Estimates, from a fitted model

# ML-estimated average atomic volume [Å³]; ML-estimated enthalpy of formation from the elements [eV/atom]
SrUMo4O16 (strontium uranium molybdenum oxide): 15.52 -2.38
NaTh2V3O12 (sodium thorium vanadium oxide): 14.29 -3.02
NpK3S2F5: 20.0 -2.85
CePa: 28.5 -0.06
UClO: 18.64 -3.01
AmBr3 (americium bromide): 29.6 -2.00
triclinic UCa4Rb2Si4O16 (P-1): 14.76 -3.24
Th3YSbP4: 24.4 -1.53
Th0.4Pr0.6VB4 (thorium praseodymium vanadium boride): 10.91 -0.67
ThP5 (thorium phosphide): 20.6 -0.65
ThPtPb intermetallic: 25.7 -0.97
UBaSe6AsF: 26.8 -1.32
K2U2Mo2O13 (potassium uranium molybdenum oxide): 16.75 -2.62
W6Th2K2SrO24: 13.95 -2.71
SiUO5: 14.57 -3.17
KLa5Pa2Br10 (potassium lanthanum protactinium bromide): 33.4 -1.85
Cs2NpF6 (cesium neptunium fluoride): 20.0 -3.60
ThGe0.2Si1.8 (P6/mmm): 20.4 -0.60
Yb3Al4Th2Pd3 intermetallic: 22.1 -0.75
Sr3USe6 (strontium uranium selenide): 28.9 -1.87
U2(TeO4)3: 15.43 -2.16
SPo: 28.3 -0.03